{"compound": "Ti3Si2P", "space_group": "C2", "method": "ML-r2SCAN+rVV10", "predicted bandgap energy [eV]": 0.00}
{"compound": "Pd6AuBi2 intermetallic", "space_group": "C2/m, No. 12", "method": "ML-r2SCAN", "predicted bandgap energy [eV]": 0.00}
{"compound": "ordered Sr0.5Ca0.5PtZn", "space_group": "P-3m1, No. 164", "method": "ML-r2SCAN", "predicted bandgap energy [eV]": 0.00}
{"compound": "V3CrPd4S8", "space_group": "Pmmm", "method": "ML-r2SCAN", "predicted bandgap energy [eV]": 0.00}
{"compound": "Hf3IrN", "space_group": "Cmcm", "method": "ML-r2SCAN", "predicted bandgap energy [eV]": 0.00}
{"compound": "aluminum magnesium germanide AlMg6Ge15", "space_group": "P-1, No. 2", "method": "ML-r2SCAN", "predicted bandgap energy [eV]": 0.00}
{"compound": "Sc3O3N", "space_group": "Pbam, No. 55", "method": "ML-r2SCAN", "predicted bandgap energy [eV]": 2.08}
{"compound": "SrCaPt intermetallic", "space_group": "Pnma, No. 62", "method": "ML-r2SCAN", "predicted bandgap energy [eV]": 0.00}
{"compound": "BeCa2Ge2O7", "space_group": "P-42_1m, No. 113", "method": "ML-r2SCAN+rVV10", "predicted bandgap energy [eV]": 4.53}
{"compound": "PtAuSe4", "space_group": "Fm-3m", "method": "ML-r2SCAN+rVV10", "predicted bandgap energy [eV]": 0.00}
{"compound": "Pd9Zn2Bi intermetallic", "space_group": "P4/mmm, No. 123", "method": "ML-r2SCAN", "predicted bandgap energy [eV]": 0.00}
{"compound": "rubidium gallium oxide RbGaO2", "space_group": "R-3m, No. 166", "method": "ML-r2SCANh", "predicted bandgap energy [eV]": 4.30}
{"compound": "CaBa3GeN4", "space_group": "P-1, No. 2", "method": "ML-r2SCANh", "predicted bandgap energy [eV]": 2.10}
{"compound": "strontium hafnium nitride SrHf2N3", "space_group": "Pnma, No. 62", "method": "ML-r2SCAN", "predicted bandgap energy [eV]": 0.00}
{"compound": "SnRe2O6", "space_group": "P-31m", "method": "ML-r2SCAN", "predicted bandgap energy [eV]": 0.06}
{"compound": "NiSiO3", "space_group": "P2_1/c, No. 14", "method": "ML-r2SCAN", "predicted bandgap energy [eV]": 2.53}